Approximate values from a learned model for possibly hypothetical materials.

BaLiCd6Ag5 in Imm2, (100) surface by ML-DFT-PBEsol → work function 3.71 eV
HfBi3Sb5MoPt2 in R-3, (0001) surface by ML-DFT-r2SCAN → work function 4.33 eV
hexagonal Mn3Cd(10-10) surface in No. 194 by ML-DFT-r2SCAN → work function 4.22 eV
orthorhombic MnFe(111) surface in No. 63 by ML-DFT-r2SCAN → work function 4.53 eV